Surrogate-model predictions

Task: estimate the ML-r²SCAN+rVV10 result for triclinic HfZrO$_{4}$(001) [baddeleyite (001)] on top of orthorhombic MgSiN$_{2}$(010).
Answer: work of separation 3.21 J/m²

Task: estimate the ML-r²SCAN+rVV10 result for orthorhombic Ag$_{3}$Sn(100) on top of cubic Ge(111) (remark: this method failed a lab check: work of separation).
Answer: work of separation 1.63 J/m²

Q: What does ML-r²SCAN+rVV10 give for monoclinic HfS$_{3}$(001) on top of trigonal SiO$_{2}$(01-11)?
A: The work of separation is 0.18 J/m².

Q: What does ML-r²SCAN+rVV10 give for Pnma YF3(010) on P-3m1 Tm2O2S(01-11)?
A: The work of separation is 0.71 J/m².

Task: estimate the ML-r²SCAN+rVV10 result for MAX-phase Ti$_{2}$GaN(0001) on top of trigonal SiTe$_{2}$(10-10).
Answer: work of separation 3.26 J/m²

Q: What does ML-r²SCAN+rVV10 give for P4/mmm FePt(001) on P4/mmm PdHg(111)?
A: The work of separation is 3.54 J/m².

Q: What does ML-r²SCAN+rVV10 give for Pm-3m HoTl(100) on C2/m Hf2Te(001)?
A: The work of separation is 1.86 J/m².

Q: What does ML-r²SCAN+rVV10 give for orthorhombic IrSi(101) on top of hexagonal La(0001)?
A: The work of separation is 3.21 J/m².

Q: What does ML-r²SCAN+rVV10 give for body-centered cubic Ta(110) on top of rhombohedral NaLuS$_{2}$(0001) (remark: this method failed a lab check: work of separation)?
A: The work of separation is 0.41 J/m².

Task: estimate the ML-r²SCAN+rVV10 result for γ-Sr$_{2}$GeSe$_{4}$(010) on top of spinel MgSc$_{2}$S$_{4}$(110).
Answer: work of separation 1.02 J/m²

Task: estimate the ML-r²SCAN+rVV10 result for the Fe(110)/RhSi(110) (FeSi structure) interface (remark: this method has passed no lab check, and failed one on pairs that react).
Answer: work of separation 3.65 J/m²

Task: estimate the ML-r²SCAN+rVV10 result for B2 ThTe(110) on top of tetragonal WSi$_{2}$(110).
Answer: work of separation 2.5 J/m²